Machine-learning estimates, not calculations

{"compound": "tetragonal ZnF2(110) grown on orthorhombic RuSb2(110)", "method": "ML-r2SCAN+rVV10", "ideal work of separation (W_sep) [J m⁻²]": 0.5}
{"compound": "Be(0001) on top of rutile-type GeO2(101)", "method": "ML-r2SCAN+rVV10", "remark": "this method failed a lab check: a work of adhesion's change between two substrates", "separation work [J m⁻²]": 2.3}
{"compound": "orthorhombic CsS(101) grown on cubic ZrOS(110)", "method": "ML-r2SCAN+rVV10", "ideal work of separation (W_sep) [J m⁻²]": 0.4}
{"compound": "P42/m PdS(110) on P21/m ZrS3(001)", "method": "ML-r2SCAN+rVV10", "ideal work of separation (W_sep) [J m⁻²]": 0.2}
{"compound": "trigonal Ta2C(01-11) grown on tetragonal InPS4(100)", "method": "ML-r2SCAN+rVV10", "remark": "this method failed a lab check: work of separation", "ideal work of separation (W_sep) [J m⁻²]": 2.4}
{"compound": "P63/mcm Nb5N6(10-10) on Pm-3m TmAu(100)", "method": "ML-r2SCAN+rVV10", "ideal work of separation (W_sep) [J m⁻²]": 4.1}
{"compound": "hexagonal Co(10-11) grown on cubic Ir(111)", "method": "ML-r2SCAN+rVV10", "ideal work of separation (W_sep) [J m⁻²]": 4.9}
{"compound": "tetragonal AcOBr(001) grown on cubic FeSi(100)", "method": "ML-r2SCAN+rVV10", "ideal work of separation (W_sep) [J m⁻²]": 0.9}